Learned estimates of DFT results for known or invented materials (not first-principles results):

zinc arsenate (P2_1/c, monoclinic), N incorporated on the O sublattice
functional: ML-r²SCAN with HSE06 band edges
remark: further charges may be stable
transition level ε(0/-1) measured from the VBM: 2.47 eV

Sc2O3 (Ia-3), N on O's site
functional: ML-DFT (r2SCAN)
remark: further charges may be stable
transition level ε(0/-1) measured from the VBM: 2.10 eV

MgBaSbF (P4/nmm, tetragonal), Al incorporated on the Mg sublattice
functional: ML-r²SCAN with HSE06 band edges
remark: further charges may be stable
transition level ε(0/-1) measured from the VBM: 1.73 eV

Cu2B2SeS3 (C2), F on S's site
functional: ML-hybrid DFT (HSE06)
remark: further charges may be stable
transition level ε(0/-1) measured from the VBM: 2.00 eV

Ba3Ge2As4 (C2/c, monoclinic), N incorporated on the As sublattice
functional: ML-r²SCAN+rVV10 with HSE06 band edges
remark: further charges may be stable
transition level ε(0/-1) measured from the VBM: 1.25 eV

NiCdSe2 (Pmn2_1, orthorhombic), Cd vacancy defect
functional: ML-hybrid DFT (HSE06)
remark: further charges may be stable
transition level ε(0/-1) measured from the VBM: 0.35 eV

BeDy2S4 (Pnma, orthorhombic), Be on the S site
functional: ML-hybrid DFT (HSE06)
remark: further charges may be stable; 4f levels left out
transition level ε(0/-1) measured from the VBM: 3.14 eV

TaAg3S4 (Pnma, orthorhombic), Ni incorporated on the Ag sublattice
functional: ML-r²SCAN with HSE06 band edges
remark: further charges may be stable
transition level ε(0/-1) measured from the VBM: 2.05 eV

RuTiTe (F-43m, cubic), native Te interstitial
functional: ML-hybrid DFT (HSE06)
remark: further charges may be stable
transition level ε(0/-1) measured from the VBM: 1.10 eV

In2GeS4 (Pnma, orthorhombic), B incorporated on the S sublattice
functional: ML-r²SCAN with HSE06 band edges
remark: further charges may be stable
transition level ε(0/-1) measured from the VBM: 0.66 eV

strontium monofluorophosphate (P2_1/c, monoclinic), Fe incorporated on the Sr sublattice
functional: ML-r²SCAN+rVV10 with HSE06 band edges
remark: further charges may be stable
transition level ε(0/-1) measured from the VBM: 5.49 eV

PaCa7Si4O17F (P2_1/c, monoclinic), O on the F site
functional: ML-r²SCAN with HSE06 band edges
remark: further charges may be stable
transition level ε(0/-1) measured from the VBM: 1.63 eV

La3N4H3 (P2, monoclinic), La vacancy defect
functional: ML-hybrid DFT (HSE06)
remark: further charges may be stable
transition level ε(0/-1) measured from the VBM: 0.70 eV

BeSnP2 (I-42d), Sn on P's site
functional: ML-DD-RSH-CAM
remark: further charges may be stable
transition level ε(0/-1) measured from the VBM: 0.93 eV

C12H32CuLi2O18 (P1, triclinic), Ni incorporated on the Li sublattice
functional: ML-hybrid DFT (HSE06)
remark: further charges may be stable
transition level ε(0/-1) measured from the VBM: 4.57 eV

Mg3Be4Te7 (P21), Te vacancy
functional: ML-r²SCAN with HSE06 band edges
remark: further charges may be stable
transition level ε(0/-1) measured from the VBM: 2.31 eV

Ra3Se2O (Pbam, orthorhombic), C incorporated on the O sublattice
functional: ML-hybrid DFT (HSE06)
remark: further charges may be stable
transition level ε(0/-1) measured from the VBM: 2.24 eV

BeZn3Se4 (I-42m, tetragonal), Li incorporated on the Be sublattice
functional: ML-r²SCAN+rVV10 with HSE06 band edges
remark: further charges may be stable
transition level ε(0/-1) measured from the VBM: 0.15 eV

gallium arsenide (P6_3mc, hexagonal), C incorporated on the As sublattice
functional: ML-r²SCAN with HSE06 band edges
remark: further charges may be stable
transition level ε(0/-1) measured from the VBM: 0.03 eV

SrSi4O9 (P321, trigonal), K incorporated on the Sr sublattice
functional: ML-r²SCAN with HSE06 band edges
remark: further charges may be stable
transition level ε(0/-1) measured from the VBM: 1.49 eV

lithium orthoantimonate (P2/c, monoclinic), Ge incorporated on the O sublattice
functional: ML-hybrid DFT (HSE06)
remark: further charges may be stable
transition level ε(0/-1) measured from the VBM: 3.71 eV

CrInCaS4 (Imma, orthorhombic), S on the Ca site
functional: ML-DD-RSH-CAM
remark: further charges may be stable
transition level ε(0/-1) measured from the VBM: 1.94 eV

Ca4CdS5 (I-4m2), Cd on S's site
functional: ML-hybrid DFT (HSE06)
remark: further charges may be stable
transition level ε(0/-1) measured from the VBM: 3.32 eV

ScTaO4 (P2/c), C on O's site
functional: ML-hybrid DFT (HSE06)
remark: further charges may be stable
transition level ε(0/-1) measured from the VBM: 3.20 eV

BaAl2(P2O7)2 (P-1), N on O's site
functional: ML-r²SCAN with HSE06 band edges
remark: further charges may be stable
transition level ε(0/-1) measured from the VBM: 3.17 eV

SnAgEr3S7 (P6_3, hexagonal), Al incorporated on the Sn sublattice
functional: ML-hybrid DFT (HSE06)
remark: further charges may be stable; 4f levels left out
transition level ε(0/-1) measured from the VBM: 0.26 eV

Y2SrSi3O10 (P-1, triclinic), vanadium incorporated on the Y sublattice
functional: ML-hybrid DFT (HSE06)
remark: further charges may be stable
transition level ε(0/-1) measured from the VBM: 4.26 eV

Gd4Ge3O12 (I-43d, cubic), Ge on the Gd site
functional: ML-r²SCAN with HSE06 band edges
remark: further charges may be stable
transition level ε(0/-1) measured from the VBM: 2.97 eV

NbHfLaO5 (Pbam, orthorhombic), B incorporated on the Hf sublattice
functional: ML-hybrid DFT (HSE06)
remark: further charges may be stable
transition level ε(0/-1) measured from the VBM: 0.49 eV

KAsF6 (R-3m), Ge on As's site
functional: ML-r²SCAN with HSE06 band edges
remark: further charges may be stable
transition level ε(0/-1) measured from the VBM: 3.45 eV

barium hexathiohypodiphosphate (P2_1/c, monoclinic), N incorporated on the S sublattice
functional: ML-hybrid DFT (HSE06)
remark: further charges may be stable
transition level ε(0/-1) measured from the VBM: 1.30 eV

WV2O8 (Cm, monoclinic), Si incorporated on the vanadium sublattice
functional: ML-r²SCAN with HSE06 band edges
remark: further charges may be stable
transition level ε(0/-1) measured from the VBM: 1.39 eV